Estimates for ideal, clean interfaces

| Crystal | Functional | Remark | Work of separation [J/m²] |
|---|---|---|---|
| Fm-3m YP(100) on P63/mmc AuSn(10-10) | ML-estimated r²SCAN+rVV10 | - | 0.93 |
| HoTl (110) covered by body-centered cubic W (100) | ML-estimated r²SCAN+rVV10 | - | 3.69 |
| Tl2PtCl6 (110) covered by UO3 (110) | ML-estimated r²SCAN+rVV10 | - | 0.27 |
| Ti2GaN (0001) covered by HfH2 (101) | ML-estimated r²SCAN+rVV10 | - | 3.46 |
| Pb (100) covered by Mo3Te4 (10-11) | ML-estimated r²SCAN+rVV10 | - | 0.7 |
| FeNi3 (111) covered by CoSi2 (111) | ML-estimated r²SCAN+rVV10 | - | 3.99 |
| Fd-3m HfMo2(110) on P63/mmc Os(0001) | ML-estimated r²SCAN+rVV10 | - | 5.41 |
| Pnnm FeP2(101) on C2/m Gd3BiO3(100) | ML-estimated r²SCAN+rVV10 | - | 1.97 |
| t-ZrO2 (100) covered by Rh (111) | ML-estimated r²SCAN+rVV10 | this method failed a lab check: work of separation | 1.56 |
| YZn (111) covered by Mg (0001) | ML-estimated r²SCAN+rVV10 | - | 1.82 |
| P-3m1 Ni2In3(10-10) on P-6m2 ZrTe(10-11) | ML-estimated r²SCAN+rVV10 | - | 2.41 |
| fluorite-type CoSi2 (111) covered by Cu (001) | ML-estimated r²SCAN+rVV10 | this method has passed no lab check, and failed one on pairs that react | 3.27 |